At the ML-r2SCAN+rVV10 with HSE06 band edges level, Fm-3m ScSb(100) on F-43m GaN(110) (remark: this method failed a lab check) shows an Ec − EF at the interface of 0.70 eV.